Output of a DFT surrogate for possibly hypothetical materials:

According to ML-DFT-HSE06, the (0001) surface of MgHfSe3 (P6322) (from the bulk band edges) has an ionization energy of 5.7 eV.

According to ML-r²SCAN+rVV10, Ta3Ni3Ag3Te7Pt (Cmc2_1, No. 36) has a shear modulus of elasticity of 24 GPa.

At the ML-r²SCAN+rVV10 with HSE06 band edges level, Sb2Te(0001) [P-3m1] on top of YNbO4(22-1) [C2/c] (remark: this method failed a lab check) shows an n-SBH of 1.5 eV.

At the ML-r²SCAN+rVV10 level, bilayer TaPd2Te2 (remark: this method failed a lab check) shows an energy per unit area required to separate the layers of 0.37 J/m2.

According to ML-DFT-r2SCAN, In2SnO5 (Imma, No. 74) has a mean linear CTE at room temperature of 5 ×10⁻⁶ K⁻¹.

At the ML-r²SCAN+rVV10 with HSE06 band edges level, NbB(111) [Cmcm] on top of ThO2(111) [Fm-3m] (remark: this method failed a lab check) shows an n-SBH of 2.1 eV.

According to ML-DFT-r2SCAN, ordered Na0.5Li0.5Ta0.5Nb0.5O3 (Cm, No. 8) has a r2SCAN electronic dielectric constant of 4.6.

At the ML-r²SCAN with HSE06's shift level, a-SiO2-MgO-Al2O3-P2O5 (36 mol% MgO, 12.4 mol% Al2O3 and 11.8 mol% P2O5, balance SiO2) (remark: a learned potential made the glass; this method failed a lab check) shows an estimated optical band gap Eg from the Tauc plot of 6.5 eV.

According to ML-DFT-r2SCAN, the NbIn3RuO8(001) surface (P4_2/mcm, No. 132) has a work function Φ of 4.5 eV.

According to ML-r²SCAN+rVV10 with HSE06 band edges, a V_P center in NaYP2Se6 (P-31c, No. 163) (remark: further charges may be stable) has an acceptor ionization energy (0/-1) of 1.7 eV.

According to ML-DFT-r2SCAN, amorphous Zn46In36Sn18 oxide (remark: a learned potential made the glass) has a static relative permittivity of 15.

According to ML-DFT-r2SCAN, Ru3IrGa4 (P-3m1, No. 164) has a bulk modulus K of 228 GPa.

At the ML-r²SCAN with HSE06 band edges level, NiP on GaN(0001) (remark: this method failed a lab check) shows an n-SBH of 1.0 eV.

At the ML-r²SCAN with HSE06's shift level, a-Ga27S73 (remark: a learned potential made the glass; this method failed a lab check) shows an estimated optical band gap Eg from the Tauc plot of 2.2 eV.

According to ML-HSE06 + spin-orbit coupling, the Zn0.375Cd0.625S0.0625Se0.9375/In0.25Al0.375Ga0.375As0.1875Sb0.8125 heterojunction, pseudomorphic on Zn0.25Cd0.75Se(001) (remark: this method failed a lab check) has a valence band offset Ev(Zn0.375Cd0.625S0.0625Se0.9375) − Ev(In0.25Al0.375Ga0.375As0.1875Sb0.8125) of -1.4 eV.

According to ML-DFT-HSE06, K2BeH4 (Pnma, No. 62) has an optical dielectric constant of 2.6.